Predictions of a model fitted to DFT for possibly hypothetical materials (not first-principles results)

[an ML model of a dielectric-dependent hybrid + SOC] β-Ga1.5Al0.5O3/β-Al0.75In0.5Ga0.75O3 interface on β-Al1.25In0.25Ga0.5O3(001) (remark: this method failed a lab check): Ec(β-Al0.75In0.5Ga0.75O3) - Ec(β-Al0.5Ga1.5O3) = -0.39 eV
[an ML model of a dielectric-dependent hybrid + SOC] La0.5Y0.5ScO3/CaTiO3 on La0.5Y0.5ScO3(001) (remark: this method failed a lab check): Ec(CaTiO3) - Ec(La0.5Y0.5ScO3) = -2.48 eV